Values estimated by a neural network for real and hypothetical materials.

## ordered GaI<sub>1.5</sub>Cl<sub>1.5</sub> [Cm]
ML-DFT-r2SCAN results
Young's modulus: 10.1 GPa